Neural-network predictions for possibly hypothetical materials (not simulated directly):

crystal & symmetry & case & method & remark & result \\
\hline
YMg2Si2 & P-3m1 & (01-11) surface & an ML model of the study of adsorption in HSE06 (starting from r2SCAN's structures) & - & HSE06 adsorption energy of H -0.6 eV \\
Ag with H in solid solution (600 K) & - & - & ML-r²SCAN & - & free energy of solute segregation to grain boundaries 0.0 eV \\
AsSbTe3 & P213 & native antimony interstitial, in the growth limit that most favours this defect & ML-r2SCAN+rVV10 with HSE06 band edges & further charges may be stable & formation energy with the Fermi level at midgap 1.6 eV \\
TaN (110)/monolayer WSi2N4 junction & - & - & ML-r2SCAN+rVV10 with HSE06 band edges & this method failed a lab check & electron barrier height 0.5 eV \\
film of ErSi on c-BN (110) & - & - & ML-r2SCAN with HSE06 band edges & this method failed a lab check; 4f levels left out & electron barrier height 2.8 eV \\
film of MoAl5 on Si (110) & - & - & ML-r²SCAN & - & interface energy 1.1 J/m² \\
Sc4CAs & C2/c & - & ML-r²SCAN & - & plasma energy ħω_p 1.8 eV \\
MnW & Pnma & (001)-oriented surface & ML-r²SCAN & - & WF 4.5 eV \\